Estimated by a model fitted to DFT

Task: estimate the estimated r2SCAN+rVV10 result for α-BiNbO4 (100)/orthorhombic ScAlN2 (100) [wurtzite (11-20)].
Answer: work per unit area to separate the interface into two free surfaces 2.5 J/m^2

Q: What does estimated r2SCAN+rVV10 give for antifluorite Rh2P (110)/hexagonal Nb3S4 (10-10)?
A: The work per unit area to separate the interface into two free surfaces is 1.9 J/m^2.

Q: What does estimated r2SCAN+rVV10 give for hexagonal Hf (10-10)/orthorhombic Y4C5 (010)?
A: The work per unit area to separate the interface into two free surfaces is 3.68 J/m^2.

Task: estimate the estimated r2SCAN+rVV10 result for fcc Au (100)/tetragonal BaCu2O2 (001) (remark: this method failed a lab check: work of separation).
Answer: work per unit area to separate the interface into two free surfaces 1.41 J/m^2

Q: What does estimated r2SCAN+rVV10 give for monoclinic TaS3 (10-1)/hexagonal ZrB2 (11-20)?
A: The work per unit area to separate the interface into two free surfaces is 1.24 J/m^2.

Q: What does estimated r2SCAN+rVV10 give for cubic KBr (100)/orthorhombic SrCO3 (101)?
A: The work per unit area to separate the interface into two free surfaces is 0.32 J/m^2.

Q: What does estimated r2SCAN+rVV10 give for tetragonal ZrS (001)/Heusler Co2MnSn (100)?
A: The work per unit area to separate the interface into two free surfaces is 2.36 J/m^2.

Task: estimate the estimated r2SCAN+rVV10 result for orthorhombic YGe (001)/CsCl-type TlCl (100) (remark: this method failed a lab check: work of separation).
Answer: work per unit area to separate the interface into two free surfaces 0.87 J/m^2

Q: What does estimated r2SCAN+rVV10 give for Li (110) bonded to rutile-structured IrO2 (110) (remark: this method has passed no lab check, and failed one on pairs that react)?
A: The reversible work per unit area to separate the interface into two free surfaces is 3.49 J/m^2.

Q: What does estimated r2SCAN+rVV10 give for P4/mmm TiAl(001) on Fd-3m NdPt2(100)?
A: The work per unit area to separate the interface into two free surfaces is 4.38 J/m^2.

Q: What does estimated r2SCAN+rVV10 give for orthorhombic Pd2B (010)/cubic YPd3 (111)?
A: The work per unit area to separate the interface into two free surfaces is 2.79 J/m^2.

Task: estimate the estimated r2SCAN+rVV10 result for MAX-phase Ti2GaN (0001)/tetragonal V3B2 (110).
Answer: work per unit area to separate the interface into two free surfaces 5.63 J/m^2

Q: What does estimated r2SCAN+rVV10 give for hexagonal MgB2 (10-11)/hexagonal Ni3N (10-11)?
A: The work per unit area to separate the interface into two free surfaces is 4.2 J/m^2.

Q: What does estimated r2SCAN+rVV10 give for rock-salt LiI (110)/TiO2 (112) (I4_1/amd)?
A: The work per unit area to separate the interface into two free surfaces is 0.44 J/m^2.

Q: What does estimated r2SCAN+rVV10 give for tetragonal BaWO4 (001)/PbFCl-type NdSF (001)?
A: The work per unit area to separate the interface into two free surfaces is 0.99 J/m^2.

Q: What does estimated r2SCAN+rVV10 give for Fm-3m SrO(100) on P4/nmm BiOBr(001)?
A: The work per unit area to separate the interface into two free surfaces is 0.38 J/m^2.